ML-r2SCAN gives the (010) surface of Fe2VGe (Cmcm) an adsorption energy of O by r2SCAN of -0.35 eV.
ML-r2SCAN predicts that Ta3WN4 (P-6m2) has a resistivity at 300 K of 25.8 μΩ cm.
ML-r2SCAN+rVV10 with HSE06 band edges gives tetragonal Zr3GeO8(001) contacted by orthorhombic YSi(010) (remark: this method failed a lab check) an electron barrier of 1.11 eV.
ML-r2SCAN predicts that a Pt3V/a-Al2O3 gate stack, with 4.5 O/nm² at the interface (remark: a learned potential made the glass; this method failed a lab check) has an effective work function of 5.75 eV.
an ML model of the study of adsorption in HSE06 (starting from r2SCAN's structures) predicts that the (11-20) facet of TaSi2 (No. 181) has an adsorption energy of H by HSE06 of -0.37 eV.
ML-r2SCAN+rVV10 and HSE06 predicts that CuC2S2N2H10Cl2 (P-1) has a static dielectric constant of 5.24.
ML-RPBE predicts that the (110) facet of Al3CuAs2Se2 (No. 115) has an adsorption energy of H by RPBE of 0.36 eV.
ML-r2SCAN+rVV10 gives monolayer WSSe (S side down) on Al(111) a unrelaxed work of separation of 0.39 J/m².
ML-HSE06 predicts that Mg2FeO5Ga (No. 55) has a predicted band gap of 3.36 eV.
ML-r2SCAN gives melt-quenched amorphous Fe54Co29B17 (remark: a learned potential made the glass; the modulus is about 15% above a fully relaxed glass's) a Young's modulus of 171 GPa.
ML-LDA gives the (201) facet of NiRh2La2 (No. 127) a work function of 3.29 eV.
ML-r2SCAN+rVV10 with HSE06 band edges gives a gallium vacancy in Ga3GeSb2Se7 (No. 160) (remark: further charges may be stable) a transition level above valence band (0/-1) of 0.08 eV.
ML-r2SCAN with hybrid band edges predicts that a-GeO1.71N0.19/InGaAs2 (remark: a learned potential made the glass; this method failed a lab check) has an electron barrier of 1.52 eV.
ML-r2SCAN predicts that the (001) facet of GaCa3Sb3 (No. 62) has an ionization potential of 3.23 eV.
ML-HSE06 gives TbPbO3 (Pnma) an electronic permittivity of 5.15.
an ML model of a dielectric-dependent hybrid + SOC gives the LaGaxSc1−xO3 (x = 0.5)/BaxCa1−xTiO3 (x = 0.5) heterojunction on Ba0.5Sr0.5TiO3(001) (remark: this method failed a lab check) an electron barrier from the first layer into the second of -3.08 eV.
ML-RPBE gives the (110) facet of Ni2LuB2 (No. 15) an adsorption energy of C by RPBE of 1.96 eV.
ML-r2SCAN with HSE06 band edges gives interstitial aluminum in AlNdO3 (No. 185) (growth conditions most conducive to defect formation) (remark: further charges may be stable) a formation energy with Fermi level in mid gap of -0.29 eV.
an ML model of a dielectric-dependent hybrid + SOC gives β-Al1.25Ga0.75O3/β-Al1.25In0.25Ga0.5O3 on β-Al0.25In0.25Ga1.5O3(−201) (remark: this method failed a lab check) an electron barrier from the first layer into the second of -0.21 eV.
ML-r2SCAN+rVV10 gives Ti2GaN (P63/mmc) a bulk modulus of 175 GPa.
ML-HSE06 gives Ag8SiTe6 (No. 31) a predicted band gap of 0.93 eV.
ML-r2SCAN+U and HSE06 gives TiN2O6 (No. 2) a static dielectric constant of 9.4.
an ML model of a dielectric-dependent hybrid + SOC predicts that the BaxPb1−xSnO3 (x = 0.5)/BiScxIn1−xO3 (x = 0.25) heterojunction on BiSc0.25In0.75O3(001) (remark: this method failed a lab check) has an electron barrier from the first layer into the second of 1.25 eV.
ML-r2SCAN+rVV10 predicts that Rb6CaCl8 (I-43m) has a hole mass of 11.4 m_e.